Neural-network predictions for materials that may not exist:

Task: estimate the ML-r²SCAN result for a (001) slab of Cs3Ag2CuBi2 [C2/m].
Answer: E_vac − E_VBM 2.52 eV

Q: What does ML-r²SCAN give for a (010) slab of Sc9Sn6BiS24O4 [P-1]?
A: The E_vac − E_VBM is 6.42 eV.

Task: estimate the ML-r2SCAN+rVV10 result for a (010) slab of KNaMg4Nb2Se4S4 [Ama2].
Answer: E_vac − E_VBM 2.57 eV

Q: What does ML-r²SCAN give for a (101) slab of RbAg2AsS4 [I-42m]?
A: The E_vac − E_VBM is 4.06 eV.

Task: estimate the ML-r2SCAN+rVV10 result for a (100) slab of Sn2TiO6 [Pbcn].
Answer: E_vac − E_VBM 7.77 eV

Q: What does ML-r²SCAN give for a (1-11) slab of K4BN2Cl [P-1]?
A: The E_vac − E_VBM is 1.95 eV.

Q: What does ML-r2SCAN+rVV10 give for the (31-2) surface of SnP [C2/m]?
A: The E_vac − E_VBM is 5.04 eV.

Task: estimate the ML-r²SCAN result for the (0001) surface of Li2MgHf3Se8 [R-3m].
Answer: E_vac − E_VBM 5.02 eV

Task: estimate the ML-r²SCAN result for a (210) slab of Cu2ZrO3 [Pnna].
Answer: E_vac − E_VBM 4.85 eV

Q: What does ML-r2SCAN+rVV10 give for a (001) slab of Mg2SnAs2Br2 [P-4m2]?
A: The E_vac − E_VBM is 5.79 eV.

Q: What does ML-r²SCAN give for a (010) slab of RuSi2C3 [Cc]?
A: The E_vac − E_VBM is 5.19 eV.

Task: estimate the ML-r²SCAN result for a (11-20) slab of NaLa3VO6 [R-3c].
Answer: E_vac − E_VBM 1.90 eV

Task: estimate the ML-r2SCAN+rVV10 result for a (102) slab of CaCdMg2Te4 [I-42m].
Answer: E_vac − E_VBM 5.77 eV

Task: estimate the ML-r2SCAN+U+rVV10 result for a (121) slab of CoSO3 [Pnma].
Answer: E_vac − E_VBM 6.73 eV

Q: What does ML-r²SCAN give for a (120) slab of Rb3Fe2GaO6 [P2221]?
A: The E_vac − E_VBM is 3.24 eV.

Q: What does ML-r²SCAN give for a (110) slab of Nd3TlO6 [Cmc21] (remark: 4f levels left out)?
A: The E_vac − E_VBM is 5.30 eV.